Surrogate-model predictions

At the ML-estimated HSE06 level, In on Hf's site next to Mn on Hf's site in monoclinic HfO2 shows a defect-pair binding energy for In_Hf(0) + Mn_Hf(+2) → In_Hf–Mn_Hf(+2) of 0.33 eV.
At the ML-predicted HSE06 level, the Li_Al substitutional defect adjacent to the Ti_Al substitutional defect in sapphire (Al2O3) shows a defect-pair binding energy for Li_Al(0) + Ti_Al(+1) → Li_Al–Ti_Al(+1) of 0.5 eV.
At the surrogate HSE06 level, one Zn atom in place of a host Si atom adjacent to Ag at a site normally held by Si in beta-Si3N4 shows a binding energy for Ag_Si(-1) + Zn_Si(-2) → Ag_Si–Zn_Si(-3) of -0.58 eV.
According to ML-estimated HSE06, Cd substituting for Ga next to P substituting for Ga in hexagonal GaN has a neutral complex dissociation energy of 3.54 eV.
According to surrogate HSE06, fluorine replacing an oxygen atom paired with substitutional zinc on the silicon sublattice in α-quartz SiO2 has a pair binding energy at total charge -1 of 4 eV.
At the ML-estimated HSE06 level, interstitial Fe next to interstitial Mn in silicon shows a binding energy (positive if they attract) (Fe_i(0) + Mn_i(0) → Fe_i–Mn_i(0)) of 0.57 eV.